According to ML-r2SCAN+rVV10, cubic CdSe(111)A on TcP$_{3}$(100) (remark: this method failed a lab check) has a W$_{sep}$ of 0.9 J m-2.